Machine-learning estimates, not calculations

When Im-3m Mo(100) on P2/c InNbO4(11-1) is calculated with ML-predicted r2SCAN+rVV10 (remark: this method failed a lab check: work of separation), the work of separation is 2.6 J/m².
We ran ML-predicted r2SCAN+rVV10 on Hf(10-11) deposited on BaSrTi2O6(100) [perovskite (110)] (remark: this method failed a lab check: work of separation) and found that its work of separation is 2.8 J/m².
When ZrH2(101) deposited on Cu6Sn5(001) is calculated with ML-predicted r2SCAN+rVV10, the work of separation is 1.8 J/m².
We ran ML-predicted r2SCAN+rVV10 on AlTi4N3(0001) deposited on tetragonal GeO2(101) (remark: this method failed a lab check: work of separation) and found that its work of separation is 5.9 J/m².